Output of a DFT surrogate for materials that may not exist (not first-principles results).

When Cs3MgSr2Br9 (P-3m1) is calculated with ML-r2SCAN+rVV10, the electron effective mass is 0.34 m_e.